Machine-learning estimates for known or invented materials

ML-DFT-r2SCAN run on a-SiO2/a-HfO2 interface with Cs–Zr oxide interlayer (cation ratio 50:50) (remark: a learned potential made the glass; this method failed a lab check; the HfO2 is largely crystalline) finished: threshold voltage shift = -1.140 V
ML-r2SCAN+rVV10 run on LaY2AlS6 in P-1 finished: enthalpy of formation = -2.12 eV per atom
ML-DFT-r2SCAN run on Ba4Y2Cu6O13 in Pmmm finished: modulus of rigidity (G) = 58 GPa
ML-DFT-r2SCAN run on YMg7Ni5 in Imm2, (013) surface finished: r²SCAN adsorption energy of CO = -2.32 eV
ML-r2SCAN+rVV10 run on Sr2MgTe3 in Pnma, T = 300 K finished: κ_lat without phonon-isotope scattering = 1.22 W/m·K
ML-DFT-PBEsol run on Ba3GdO in Pm-3m finished: room-temperature resistivity = 68 micro-ohm cm
ML-r2SCAN with HSE06's shift run on amorphous hafnium germanium aluminum oxide (Ge/(Hf+Ge+Al) = 0.26, Al/(Hf+Ge+Al) = 0.12) (remark: a learned potential made the glass; this method failed a lab check) finished: estimated E_g (Tauc) = 5.32 eV
ML-r2SCAN+rVV10 run on PrTh2TlCu2TeSe7 in I-42m finished: CBM effective mass = 0.65 m₀